ML-r2SCAN+D3 gives Ge24As13Se63 glass (at.%) (remark: a learned potential made the glass) an estimated Eg excluding tail states of 1.72 eV.
ML-r2SCAN+rVV10 predicts that BaAuSe3 in P21/m, monoclinic has a modulus of rigidity (G) of 14.1 GPa.
ML-r2SCAN+rVV10 with HSE06 band edges gives I4/mmm Ca4Bi2O(001) on F-43m InAs(111)A a valence band step from InAs to Ca4Bi2O of 0.55 eV.
ML-r2SCAN+rVV10 with HSE06 band edges predicts that the interface between Ga (010) and ZrSiO4 (100) (zircon structure) has a Schottky barrier height for electrons of 1.86 eV.
ML-r2SCAN+rVV10 gives Fr2SeCl6 in Fm-3m, cubic (300 K) an isotope-pure lattice thermal conductivity (LTC) of 0.82 W m-1 K-1.
ML-r2SCAN gives Y2TiO5 in Pnma, orthorhombic an optical permittivity ε_opt of 4.16.
ML-r2SCAN+rVV10 with HSE06 band edges predicts that Pnma SrZrO3(010) on Pnma SrSnO3(010), fit 2 has a valence band step from SrSnO3 to SrZrO3 of 0.01 eV.
ML-r2SCAN+rVV10 gives the ML GeS/Pb (100) interface an ideal work of separation (unrelaxed) of 0.42 J/m^2.
ML-r2SCAN+D3 predicts that Ge65S35 glass (at.%) (remark: a learned potential made the glass) has a per-atom formation energy of -0.07 eV/atom.
ML-r2SCAN predicts that InAs (001) with a Nb3Sn overlayer has an interface energy of 0.37 J/m^2.
ML-r2SCAN+rVV10 predicts that TaIr3 (110)/Sr3P2O8 (01-12), fit 2 (remark: this method failed a lab check) has an ideal work of separation of 1.32 J/m^2.
ML-r2SCAN gives NaY(SO4)2 in P21/m, monoclinic a bulk modulus B of 40.6 GPa.
ML-r2SCAN with HSE06 band edges gives the point defect S_i in SrAu2SnS4 in C2221, orthorhombic (in the growth regime where the defect forms most readily) (remark: further charges may be stable) a ΔHf (EF = E_VBM + Eg/2) of 0.97 eV.
ML-r2SCAN+rVV10 predicts that NaLi5Mo2Te3S4 in P312, trigonal has an estimated bandgap of 0.44 eV.
ML-r2SCAN gives Pd3Nb on amorphous SiO2 (remark: a learned potential made the glass; this method failed a lab check) an eWF of 4.43 eV.
ML-r2SCAN+rVV10 with HSE06 band edges gives the TiW (110) [bcc (110)]/Ca2ZnN2 (001) contact (remark: this method failed a lab check) a Schottky barrier height for electrons of 0.71 eV.